Surrogate-model predictions for materials that may not exist

ML-r²SCAN run on tetragonal ordered Mg0.5Zn0.5SnAs2(100) surface (No. 82) finished: surface energy = 0.74 J/m²
ML-r2SCAN+rVV10 run on monoclinic YIn3N4(110) surface (No. 8) finished: surface energy = 1.54 J/m²
ML-r2SCAN+rVV10 run on cubic Ca3MgTe4(310) surface (No. 215) finished: surface energy = 0.52 J/m²
ML-r2SCAN+rVV10 run on cubic CsCuAs(110) surface (No. 198) finished: surface energy = 0.36 J/m²
ML-r²SCAN run on hexagonal ordered Ti0.5Zr0.5C2(20-23) surface (No. 191) finished: surface energy = 1.67 J/m²
ML-r²SCAN run on orthorhombic ZnAlGeP3(100) surface (No. 33) finished: surface energy = 0.85 J/m²
ML-r²SCAN run on orthorhombic TiTaW2(013) surface (No. 71) finished: surface energy = 3.09 J/m²
ML-r²SCAN run on orthorhombic La2Pt3Cu(151) surface (No. 69) finished: surface energy = 1.09 J/m²